Estimates, from a fitted model

For each compound: ML-estimated band gap [eV]; ML-estimated atomic volume [Å³/atom]; ML-estimated thermal conductivity κ [W/(cm K)]
KTe2Fe = 0.53 32.3 0.0207
Ca0.2Sr0.8BaSO = 3.7 23.8 0.0170
Pb2FeRuO6 = 1.2 12.55 0.0244
Nb3.8GaP0.2S8 = 0.21 19.13 0.0202
TlSbP2S6 (P21) = 2.4 24.4 0.0081
CeCd3As3 = 0.39 25.0 0.0188
Na2EuGeS4 (I-42m) = 2.6 23.3 0.0152
CsGdSe2 = 3.1 32.8 0.0141
CsZr0.1W1.9O6 = 3.1 15.69 0.0192
Co2O3 (R-3c) = 1.6 8.81 0.183
Sn2SiS4 = 2.3 24.4 0.0102
Mg0.75Cd0.25O = 4.6 10.33 0.087
GeBa0.6Pb0.4O3 = 3.8 15.98 0.0145
Tm1.85Lu0.15Sn2O7 = 4.8 12.44 0.0214
CsPb0.63Sn0.37I3 = 1.4 46.5 0.00270
Bi2Te0.67S2.33 = 0.42 27.5 0.0081
Nd4Fe(SbS5)2 = 0.9 22.4 0.0086
La10Pd2Se2O15 = 1.7 16.95 0.0317
Tb(AgS)3 = 1.7 21.0 0.00498
Mg5Fe3O9F = 2.6 10.17 0.066
Zn2AsClO4 = 4.5 14.74 0.0256
Zn0.6783Hg0.0357Ga0.195S = 3.1 20.2 0.0357
KTbGe0.94Sn0.06S4 (P21) = 3.1 25.3 0.0124
Li2Al2GeSe6 = 2.8 23.9 0.0201
EuP2IO9 = 2.8 13.60 0.0266
LiAs0.02V0.98CuO4 (Imma) = 2.2 10.22 0.0272
Cd0.91Ba0.09S (Fm-3m) = 2.4 23.3 0.0158
Gd0.76Sc1.24Se3 (Cmcm) = 1.2 23.8 0.0128
ZrSe1.9S0.1 = 1.1 24.9 0.0467
Y3CuSnSe7 (P63) = 1.6 24.0 0.0083
As2Ge3 = 0.78 21.4 0.067
Na2HfTeO6 = 3.6 11.85 0.0346